1. Os6O13 [No. 12]: ML-r2SCAN+U+rVV10 size of the spin polarisation at Fermi level 0.2 %
2. Ni3Ir4Sb [No. 123]: ML-r²SCAN size of the spin polarisation at Fermi level 11.1 %
3. Ir43Rh14BeSi [P3]: ML-r²SCAN size of the spin polarisation at Fermi level 3.1 %
4. SnSm2FeS5 [No. 140]: ML-r²SCAN (remark: 4f moments left out) size of the spin polarisation at Fermi level 69.3 %